Sc7Ti22TaW3B33 (Cm, monoclinic); ML-DFT (r2SCAN); energy of formation -0.86 eV per atom
ScAgIn5 (P4/mmm, tetragonal); ML-DFT (r2SCAN); energy of formation -0.20 eV per atom
monolayer MoSe2/TiTe2; ML-r2SCAN+rVV10; unrelaxed work of separation 0.28 J/m²
BaAgP (P63/mmc, hexagonal), Ag vacancy defect (VAg), in the growth limit that most favours this defect; ML-r2SCAN with HSE06 band edges (remark: further charges may be stable); formation energy with Fermi level in mid gap -0.12 eV
NaGaSe2 (Pna21, orthorhombic), Sb dopant on a Se site (SbSe); ML-r2SCAN with HSE06 band edges (remark: further charges may be stable); transition level above valence band (0/-1) 1.48 eV
BaSrCeTeO6 (P-1, triclinic); ML-r2SCAN+U; shear modulus 47.4 GPa
P63/mmc C(0001) on P42/mnm SnO2(100), fit 2; ML-r2SCAN+rVV10 with HSE06 band edges (remark: this method failed a lab check); electron barrier -0.30 eV
Sm2CO (I41/amd, tetragonal); ML-DFT (r2SCAN); energy of formation -1.83 eV per atom
TiB2O5 (Amm2, orthorhombic); ML-r2SCAN+U; bulk modulus 112 GPa
ZrSn4O10 (P-1, triclinic), O diffusing interstitially, ion charge: 2, path: the easiest; ML-HSE06 on a learned potential's paths; migration barrier 1.24 eV
I41/amd Mg2NF(001) on Fddd RuGa2(001), fit 2; ML-r2SCAN+rVV10 with HSE06 band edges; valence offset (film less substrate) -2.17 eV
Au2Ta3N5 (C2/m, monoclinic), neutral N vacancy defect (VN), at the N-rich extreme; ML-DFT (r2SCAN); defect formation energy 1.45 eV
Pt3Ga deposited on amorphous HfO2; ML-DFT (r2SCAN) (remark: a learned potential made the glass; this method failed a lab check); effective work function 4.76 eV
Hf3Sb on amorphous HfSiO4; ML-DFT (r2SCAN) (remark: a learned potential made the glass); unrelaxed work of separation 1.56 J/m²
Ag3AuS2 (Cm, monoclinic), Ag diffusing interstitially, ion charge: 2, path: the easiest; ML-r2SCAN on a learned potential's paths; migration barrier 0.16 eV
interface of GaAs0.375Sb0.625 with GaAs0.5625Sb0.4375, (001) orientation, at the in-plane lattice constant of GaAs; ML-HSE06 + spin-orbit coupling (remark: this method failed a lab check); hole barrier from the first layer into the second 0.21 eV
a-ScSi (atomic ratio Sc:Si = 40:60, density 2.099 g/cm³); ML-r2SCAN+rVV10 (remark: a learned potential made the glass); formation energy -0.41 eV/atom
Li3(O2)F (P63/mmc, hexagonal); ML-DFT (r2SCAN); hole mass 2.88 m_e
MgMn2Sb3O9F3 (C2/m, monoclinic); ML-r2SCAN+U and HSE06; static permittivity 9.6
C3H3BrN2 (P21/c, monoclinic); ML-G0W0 with spin-orbit coupling; estimated band gap 5.88 eV
AgMg(110) in contact with CaMoO4(001); ML-r2SCAN+rVV10 (remark: this method failed a lab check); work of separation 0.76 J/m²
TiCrAl2 (I4mm); ML-DFT (r2SCAN); bulk modulus 108 GPa
In3GaBi12Se24 (Cc, monoclinic); ML-hybrid DFT (HSE06); electronic permittivity 11.7
CdSe/InAs0.5P0.5 on InAs(110); ML-HSE06 + spin-orbit coupling (remark: this method failed a lab check); electron barrier from the first layer into the second -0.14 eV
monolayer PtTe2/Pt(110); ML-r2SCAN+rVV10 with HSE06 band edges (remark: this method failed a lab check); electron barrier 1.02 eV
Hf(0001) in contact with rutile-structured TiO2(100); ML-r2SCAN+rVV10 (remark: this method failed a lab check); work of separation 2.88 J/m²
SrRh2Ti2N (I4/mmm, tetragonal); ML-DFT (r2SCAN); estimated band gap 0.00 eV
NiNb2O6 (Pnma), O migration by the vacancy mechanism, charge: -2, path: the easiest; ML-r2SCAN on a learned potential's paths; migration barrier 0.94 eV
a-SiTaAlON (21.9 at.% Si, 11.3 at.% Ta, 2.1 at.% Al, 44 at.% O and 20.7 at.% N); ML-hybrid DFT (HSE06) (remark: a learned potential made the glass); estimated gap with tail states 3.39 eV
LaCu2Zn3 (P-3m1, trigonal), neutral La vacancy defect (VLa), at the La-rich extreme; ML-DFT (r2SCAN); defect formation energy 2.93 eV
LaZn2Ir3PtAs2 (P4/nmm, tetragonal); ML-DFT (r2SCAN); energy of formation -0.59 eV per atom
Gd7BiO12 (I212121); ML-hybrid DFT (HSE06); electronic permittivity 4.02